Estimated by a model fitted to DFT

compound & system & functional & binding energy (positive if they attract) (Ga_Be(-1) + In_Be(-1) → Ga_Be–In_Be(-2)) [eV] \\
\hline
wurtzite BeO & pair made of an In substitutional on Be and a Ga substitutional on Be & ML-predicted HSE06 & 0.7 \\